Estimated by a model fitted to DFT

- wurtzite gallium(III) nitride, chromium–aluminum complex (Cr_i–Al_Ga): surrogate hybrid DFT (HSE06) binding energy (positive if they attract) (Al_Ga(0) + Cr_i(+2) → Al_Ga–Cr_i(+2)) 0.06 eV
- monoclinic zirconium oxide (space group P21/c), manganese–iodine complex (Mn_i–I_O): ML-estimated hybrid DFT (HSE06) binding energy (positive if they attract) (I_O(+1) + Mn_i(-1) → I_O–Mn_i(0)) 0.61 eV
- sinoite (disilicon dinitride oxide), vanadium at an interstitial site adjacent to phosphorus incorporated on the oxygen sublattice: ML-hybrid DFT (HSE06) (remark: shallow levels aren't counted) transition level above valence band (-1/-2) 6.07 eV
- polar orthorhombic hafnium dioxide (space group Pca21), sodium–carbon complex (NaHf–CHf): ML-hybrid DFT (HSE06) binding energy (positive if they attract) (Fermi level at the host's own trapped hole's level) 0.63 eV
- germanium-I, iron–gallium complex (Fe_i–Ga_Ge): ML-hybrid DFT (HSE06) binding energy (positive if they attract) (Fermi level at the conduction band's bottom) 0.2 eV
- antiferrodistortive strontium titanium oxide, tungsten–beryllium complex (WTi–BeSr): ML-predicted hybrid DFT (HSE06) (remark: shallow levels aren't counted) transition level above valence band (+1/0) 3.19 eV
- rutile (titania), vacancy–scandium complex (VO–ScTi): ML-hybrid DFT (HSE06) binding energy (positive if they attract) (Fermi level at mid-gap) 0.03 eV
- bulk 2H-tungsten(IV) selenide, diffusion of interstitial cadmium, q = +2: estimated DFT (r2SCAN) migration barrier 0.78 eV
- zircon-type hafnium orthosilicate, zirconium–titanium complex (ZrSi–TiHf): ML-hybrid DFT (HSE06) binding energy (positive if they attract) (between neutral defects) 0.37 eV
- alpha-quartz silicon dioxide (space group P3221), potassium–vacancy complex (K_i–V_O): ML-estimated hybrid DFT (HSE06) binding energy (positive if they attract) (v_O(0) + K_i(0) → v_O–K_i(0)) 1.57 eV
- rock-salt titanium monocarbide, V_C-mediated Mg_C diffusion: surrogate DFT (r2SCAN) migration barrier 4.98 eV
- monoclinic gallia, copper–vacancy complex (Cu_i–V_O): surrogate hybrid DFT (HSE06) (remark: shallow levels aren't counted) transition level above valence band (+1/-1) 4.13 eV
- C (space group Fd-3m), B on C's site next to interstitial H: ML-predicted hybrid DFT (HSE06) binding energy (positive if they attract) (B_C(-1) + H_i(0) → B_C–H_i(-1)) -0.21 eV
- zinc-blende gallium(III) arsenide, hydrogen–hydrogen complex (H_i–H_i): ML-estimated hybrid DFT (HSE06) binding energy (positive if they attract) (H_i(-1) + H_i(+1) → H_i–H_i(0)) 1.89 eV
- zinc-blende ZnTe, V_Zn-mediated Cu_Zn diffusion, q = -3: estimated DFT (r2SCAN) migration barrier 1.33 eV
- ZB indium(III) phosphide, nitrogen–germanium complex (NP–GeIn): surrogate hybrid DFT (HSE06) (remark: shallow levels aren't counted) transition level above valence band (+1/0) 1.3 eV